ML-r2SCAN+rVV10 predicts that Fm-3m Pt(110) on Fm-3m NbN(100) (remark: this method failed a lab check) has a work of separation of 3.42 J/m². an ML model of a dielectric-dependent hybrid with spin–orbit coupling gives Ca0.5Pb0.5Zr0.5Sn0.5O3/SrSnO3 on LaInO3(001) (remark: this method failed a lab check) an electron barrier from the first layer into the second of -1.84 eV. ML-r2SCAN+rVV10 with HSE06 band edges gives BN (100) (F-43m) covered by NiS (11-20) (R3m), lattice match 2 (remark: this method failed a lab check) an electron barrier of 3.84 eV. ML-r2SCAN+rVV10 with HSE06 band edges gives interstitial H in Ag2Ga2TeSe3 in C2 (in the growth that favours it most) (remark: further charges may be stable) a formation energy with Fermi level in mid gap of 1.56 eV. ML-r2SCAN+U and HSE06 gives ErFeGe2O7 in C2/m, #12 an electronic permittivity of 3.64. ML-r²SCAN gives Rh in Pt at 550 K a free energy of segregation to grain boundaries of 0.07 eV. ML-r2SCAN+rVV10 gives MgBe2Te3 in P4_2/mnm, #136 an energy of formation of -0.56 eV/atom. ML-HSE06 gives SrV2YO8 in P4mm, #99 a predicted band gap of 1.02 eV. ML-r²SCAN gives the (10-11) surface of PbZrF6 in R-3 (from the bulk band edges) an ionization energy of 8.65 eV. ML-r2SCAN+U, with HSE06's ε∞ predicts that Ba3Cr3Fe2H3O11 in P4/mmm has a static permittivity of 18.8. ML-r2SCAN+rVV10 gives a-YLaOx (Y:La = 93:7) (remark: a learned potential made the glass) a Young's modulus of 107 GPa. ML-r²SCAN gives the V(B)^0 defect in Al2CmN3 in Cmc2_1, #36 (under boron-rich conditions) a defect formation energy of 3.04 eV. ML-r2SCAN with HSE06's shift predicts that a-Ta0.84Nb0.09La0.07Ox (remark: a learned potential made the glass; this method failed a lab check) has a predicted Tauc gap of 4.56 eV. ML-r2SCAN+rVV10 predicts that U2AsSe2(0001) surface in R-3m, #166 has a surface energy of 0.21 J/m2. ML-r²SCAN predicts that SiO2 with a MgTi overlayer (remark: a learned potential made the glass) has a unrelaxed work of separation of 1.36 J/m². ML-HSE06 with spin–orbit coupling predicts that a CdSe1−xTex (x = 0.9375)/Hg0.3125Zn0.5625Cd0.125Te heterostructure grown on CdTe(001) (remark: this method failed a lab check) has a hole barrier from the first layer into the second of -0.30 eV.